| Formula | Symmetry | Theory | Result |
|---|---|---|---|
| CsYSe₂ | I-42d | ML-r²SCAN | r2SCAN-calculated ε_inf 3.8 |
| Sr5Nb2O10 | C2 | ML-r²SCAN | ε_∞ 3.7 |
| Y₂Ni₂O₇ | Fd-3m | ML-r²SCAN | ε_∞ 11 |
| RbP₇ | Pbcm | ML-r2SCAN and r2SCAN+rVV10 | ε_∞ 6.2 |
| Rb₂Na₄TiSi₂F₁₈ | P2₁ | ML-r²SCAN | ε_∞ 1.9 |
| ZnPdO₃ | R-3 | ML-r2SCAN and HSE06 | ε_∞ 7.0 |
| LaMg2NbN4 | I-42m | ML-r²SCAN | ε_∞ 6.1 |
| InCu₄Si₂SnSe₄O₄ | P-1 | ML-r²SCAN | r2SCAN-calculated ε_inf 7.1 |